Learned estimates of DFT results.

Task: estimate the ML-DFT-r2SCAN result for La6HfMn3Ni6Sb13 (No. 6).
Answer: lowest free-carrier plasma energy 0.91 eV

Q: What does ML-DFT-r2SCAN give for intermetallic Y3Fe7Al2 (No. 166)?
A: The lowest free-carrier plasma energy is 2.26 eV.

Q: What does ML-DFT-r2SCAN give for Ti3GeMo (C2/m)?
A: The lowest free-carrier plasma energy is 1.90 eV.

Task: estimate the ML-DFT-r2SCAN result for Ti4ZnSb2 (titanium zinc antimonide) (No. 140).
Answer: lowest free-carrier plasma energy 1.69 eV

Q: What does ML-DFT-r2SCAN give for intermetallic NiRu3Al4 (No. 147)?
A: The lowest free-carrier plasma energy is 4.09 eV.

Q: What does ML-DFT-r2SCAN give for Hf2Th3 (C2/m)?
A: The lowest free-carrier plasma energy is 3.43 eV.

Q: What does ML-DFT-r2SCAN give for Ti2IrAl3 (Imm2)?
A: The lowest free-carrier plasma energy is 1.79 eV.

Q: What does ML-DFT-r2SCAN give for intermetallic Y2Hf5Mg3Nb5 (No. 71)?
A: The lowest free-carrier plasma energy is 1.96 eV.

Q: What does ML-r²SCAN+rVV10 give for intermetallic Hf2IrRu (No. 123)?
A: The lowest free-carrier plasma energy is 4.63 eV.

Q: What does ML-DFT-r2SCAN give for intermetallic Ba3Y2Zn2 (No. 12)?
A: The lowest free-carrier plasma energy is 1.24 eV.

Q: What does ML-DFT-r2SCAN give for intermetallic AgSc8 (No. 139)?
A: The lowest free-carrier plasma energy is 1.59 eV.

Q: What does ML-DFT-r2SCAN give for Hf2ZrTi3Sb3P3 (No. 187)?
A: The lowest free-carrier plasma energy is 1.90 eV.

Task: estimate the ML-DFT-r2SCAN result for Al3Zr3TaB8 (aluminum zirconium tantalum boride) (No. 166).
Answer: lowest free-carrier plasma energy 2.71 eV

Q: What does ML-DFT-r2SCAN give for W3SeS3 (P21/m)?
A: The lowest free-carrier plasma energy is 0.75 eV.

Q: What does ML-DFT-r2SCAN give for La2Pt4AlSb3 (P-4m2)?
A: The lowest free-carrier plasma energy is 3.27 eV.

Q: What does ML-DFT-r2SCAN give for Ba2BiO4 (barium bismuth oxide) (No. 139)?
A: The lowest free-carrier plasma energy is 0.31 eV.